Estimated by a model fitted to DFT

## monoclinic HfO2 (space group P2_1/c), vanadium interstitial defect paired with W incorporated on the Hf sublattice
estimated hybrid DFT (HSE06) results
Eb for W_{Hf}⁺ + vanadium_{i}²⁺ → (W_{Hf}-vanadium_{i})³⁺ (energy cost of separating the pair): -0.02 eV

## wurtzite GaN, V_N-O_i pair
estimated HSE06 results
pair binding energy for a Fermi level at the conduction band's bottom: 2.72 eV

## α-Al2O3, O vacancy directly beside the Cr_i defect
surrogate HSE06 results
binding energy evaluated at the conduction band's bottom: 2.39 eV

## silicon, single H atom replacing Si in the first coordination shell of Bi substituting for Si
surrogate HSE06 results
reaction energy gain for Bi_Si(+1) + H_Si(-1) → Bi_Si–H_Si(0): 1.08 eV

## beta-Ga2O3, Li atom occupying a Ga site beside Cd at a Ga site
estimated HSE06 results
defect-pair binding energy for Cd_Ga(-1) + Li_Ga(-1) → Cd_Ga–Li_Ga(-2): -0.1 eV